Machine-learning estimates, not calculations

We ran estimated HSE06 hybrid DFT on an interstitial vanadium atom next to germanium at a substitutional site in cubic C (carbon) in Fd-3m, #227 and found that its binding energy of the complex (> 0 is attractive) for Ge_C× + vanadium_i′ → (Ge_C-vanadium_i)′ is 1.24 eV. When the Bi_Si-Be_i pair in silicon is calculated with surrogate HSE06, the binding energy in the neutral charge state is 0.46 eV. When a complex of Ni at an interstitial site and the F_O substitutional defect at nearest-neighbour separation in α-Al2O3 is calculated with ML-HSE06, the binding energy for all-neutral constituents is 1.45 eV. We ran estimated HSE06 on a nearest-neighbor pair of a strontium atom occupying a zirconium site and cadmium replacing a hafnium atom in HfZrO4 in Pc (an ordered alloy) and found that its neutral-state association energy is 0.95 eV. We ran ML-HSE06 on a nearest-neighbor pair of an extra, interstitial nitrogen atom and a Li_i interstitial in α-Ge and found that its fixed-charge binding energy for Li_i(+1) + N_i(0) → Li_i–N_i(+1) is 0.59 eV. When a single O vacancy directly beside C at a site normally held by La in hexagonal La2O3 is calculated with ML-predicted HSE06, the binding energy for C_La(+3) + v_O(+2) → C_La–v_O(+5) is 0.16 eV. We ran ML-estimated HSE06 on the boron vacancy next to an extra, interstitial arsenic atom in zinc-blende BAs and found that its association energy for v_B(-1) + As_i(0) → v_B–As_i(-1) is 2.77 eV. We ran ML-HSE06 on a single Mn atom replacing Sc with an extra Cu atom between lattice sites as its nearest neighbour in bixbyite Sc2O3 and found that its binding energy associated with Mn_Sc(-2) + Cu_i(+1) → Mn_Sc–Cu_i(-1) is 1.48 eV. When the Hf_Be substitutional defect paired with substitutional F on the O site at nearest-neighbour distance in wurtzite BeO in P63mc is calculated with surrogate HSE06, the binding energy (positive if they attract) (F_O(+1) + Hf_Be(0) → F_O–Hf_Be(+1)) is 1.7 eV. When Fe on Si's site next to Nb on Si's site in α-quartz SiO2 is calculated with estimated HSE06, the Fermi-level-dependent binding energy at mid-gap is 1.28 eV. We ran estimated HSE06 on the first-neighbour pair formed by the Sn_Ga substitutional defect and the Te-on-Sb substitution in GaSb-I and found that its charge-conserving binding energy for Sn_Ga(+1) + Te_Sb(+1) → Sn_Ga–Te_Sb(+2) is -0.31 eV. When a complex of a N_O substitution and a Te_O substitution in litharge-type SnO is calculated with ML-HSE06, the charge-conserving binding energy for N_O(-1) + Te_O(0) + 3 h⁺ → N_O–Te_O(+2) is 0.71 eV. We ran estimated HSE06 on Ba on Hf's site next to P on Hf's site in monoclinic HfO2 and found that its pair binding energy at total charge +2 is 1.38 eV. We ran estimated HSE06 on the first-neighbour pair formed by the Zn-on-Ga substitution and the Cd-on-Ga substitution in β-Ga2O3 and found that its reaction energy gain for Cd_Ga(0) + Zn_Ga(+1) → Cd_Ga–Zn_Ga(+1) is 0.45 eV. We ran ML-estimated HSE06 on a single F atom replacing Se with substitutional Al on the Zn site as its nearest neighbour in zinc-blende ZnSe and found that its binding energy associated with Al_Zn(+1) + F_Se(-1) → Al_Zn–F_Se(0) is 0.89 eV. We ran ML-estimated HSE06 on Fe occupying one Al site in the first coordination shell of Zn on the Al sublattice in 2H-AlN and found that its neutral complex dissociation energy is 0.34 eV. We ran ML-HSE06 on substitutional Fe on the Hf site immediately neighbouring As at a site normally held by Hf in hafnon, HfSiO4 and found that its binding energy of the complex formed via As_Hf(-1) + Fe_Hf(-2) → As_Hf–Fe_Hf(-3) is -0.23 eV. We ran ML-HSE06 on the Cl_C-Li_C pair in 4H-SiC and found that its complex binding energy with E_F at mid-gap is 2.97 eV. We ran ML-HSE06 on the Se_S-V_W complex in bulk 2H-WS2 and found that its energy gain upon Se_S(0) + v_W(-1) → Se_S–v_W(-1) is 0.19 eV. We ran ML-estimated HSE06 on As on Ga's site next to Mg on Ga's site in wurtzite GaN and found that its binding energy (positive if they attract) (As_Ga(+2) + Mg_Ga(-1) → As_Ga–Mg_Ga(+1)) is 1.03 eV. We ran estimated HSE06 on the As_Si-Mg_Si complex in β-Si3N4 and found that its complex binding energy for total charge -1 is 1.39 eV. We ran ML-estimated HSE06 on O at an interstitial site immediately neighbouring Cu on the Ga sublattice in zinc-blende GaAs and found that its binding energy (attraction positive) for Cu_Ga(-2) + O_i(0) → Cu_Ga–O_i(-2) is 0.03 eV. We ran ML-HSE06 on carbon replacing a nitrogen atom paired with a copper atom occupying a boron site in h-BN and found that its binding energy (Fermi level at the conduction band's bottom) is -1.89 eV. We ran ML-estimated HSE06 on an empty O lattice site with the As_N substitutional defect as its nearest neighbour in orthorhombic Si2N2O and found that its defect-pair binding energy for As_N(0) + v_O(0) → As_N–v_O(0) is 0.74 eV.